Neural-network predictions for known or invented materials (not first-principles results):

monoclinic B2BeO5Rb2 (C2/c, #15), calculated at 300 K / ML-r2SCAN meta-GGA / kL (no isotope scattering): 1.48 W m-1 K-1
orthorhombic AlGa2N3 (Imm2, #44), S(N) / ML-HSE06 hybrid DFT (remark: further charges may be stable) / transition level ε(+1/0) measured from the VBM: 3.71 eV
CaHf/a-Al2O3 / ML-r2SCAN meta-GGA (remark: a learned potential made the glass) / unrelaxed work of adhesion: 2.78 J m⁻²
cubic BClCsF9P3 (P213, #198) / ML-r2SCAN meta-GGA / electron effective mass: 14.9 m_e
Re(0001)/BiOCl(001) (matlockite type) / ML-r2SCAN+rVV10 (remark: this method failed a lab check) / work of interfacial separation per unit area: 0.56 J m⁻²
ScGe in contact with GaAs(100) / ML-r2SCAN meta-GGA / interface energy E_int: -0.26 J m⁻²
amorphous arsenic-tellurium-selenium (12 at.% As, 19 at.% Te and 69 at.% Se) / ML-r2SCAN with HSE06's shift (remark: a learned potential made the glass; this method failed a lab check) / predicted optical band gap (Tauc): 1.06 eV
tetragonal La3Pd12Y (103) (P4/mmm, #123) / ML-DFT (PBEsol) / work function Φ: 3.73 eV
amorphous SiO2/HfO2 with an oxide layer of 50% Al and 50% Gd / ML-r2SCAN meta-GGA (remark: a learned potential made the glass; this method failed a lab check; the HfO2 is largely crystalline) / Vt shift: -0.207 V
monoclinic B8O (C2/m, #12), B diffusion via vacancies, ion charge: 2, path: the easiest / ML-HSE06 on a learned potential's paths / migration energy ΔEm: 1.79 eV
amorphous Te60Ni40 oxide / ML-r2SCAN meta-GGA (remark: a learned potential made the glass) / static relative permittivity εr: 17.0
monoclinic F6H6O2Si (C2/c, #15) / ML-r2SCAN and r2SCAN+rVV10 / ε(0): 4.62
bilayer ThTe2Br2 / ML-r2SCAN+rVV10 (remark: this method failed a lab check) / separation work: 0.229 J m⁻²
monoclinic B2GeO12Pd2Th2 (100) (C2, #5) / ML-r2SCAN meta-GGA / surface energy: 0.97 J m⁻²
monoclinic B4Co3Ru (Pm, #6) / ML-r2SCAN meta-GGA / incompressibility: 305 GPa
hexagonal Al3PtTi2 (P63/mmc, #194) / ML-r2SCAN meta-GGA / ωp: 2.64 eV
amorphous cobalt-antimony-tellurium (33 at.% Co, 20 at.% Sb and 47 at.% Te) / ML-r2SCAN+rVV10 (remark: a learned potential made the glass) / E-modulus: 36.6 GPa
HfNi2Si2 in contact with AlAs(001) / ML-r2SCAN with HSE06 band edges (remark: this method failed a lab check) / electron Schottky barrier: 0.97 eV
amorphous Zn/W-doped TiO2 (15 cation % Zn and 4 cation % W) / ML-r2SCAN with HSE06's shift (remark: a learned potential made the glass; this method failed a lab check) / predicted optical band gap (Tauc): 3.99 eV
V2MoCr (R-3m) / ML-r2SCAN meta-GGA / predicted electronic band gap: 0.00 eV
Zn(0001) on Y2Si2O7(110) (thortveitite structure) / ML-r2SCAN+rVV10 with HSE06 band edges / electron Schottky barrier: 2.40 eV
monoclinic H14N4O14Pa5 (100) (C2/m, #12) / ML-r2SCAN+rVV10 / E_vac − E_VBM: 4.59 eV
rhombohedral Eu2FeIrPbZn2 (R3m, #160) / ML-r2SCAN meta-GGA / predicted electronic band gap: 0.00 eV
rhombohedral As2BeK4 (R-3m, #166) / ML-r2SCAN+rVV10 / mh: 4.5 m_e
Nb2Se3 in contact with CdSe(0001) / ML-r2SCAN meta-GGA / interface energy E_int: 0.58 J m⁻²
NiCuSb2 (P-3m1) / ML-PBEsol + spin-orbit coupling / resistivity ρ at 300 K: 9.5 micro-ohm cm
orthorhombic GeHf (Cmcm, #63) / ML-r2SCAN meta-GGA / predicted electronic band gap: 0.00 eV
tetragonal Co4GaLa2Si3 (001) (P4mm, #99) / ML-RPBE / RPBE-calculated oxygen adsorption energy ΔE_O*: -1.88 eV
orthorhombic La9Nd3O48Sb20 (Pnma, #62) / ML-HSE06 hybrid DFT (remark: 4f levels left out) / predicted electronic band gap: 3.11 eV
ZrIr2 in contact with Ge(100) / ML-r2SCAN with HSE06 band edges (remark: this method failed a lab check) / electron Schottky barrier: 0.43 eV
rhombohedral BOSn2 (R-3m, #166) / ML-r2SCAN, from the Fermi surface / mean intraband plasma frequency: 6.53 eV
triclinic Cs8F32Ga6InTc (001) (P-1, #2) / ML-r2SCAN meta-GGA / E_vac − E_VBM: 3.67 eV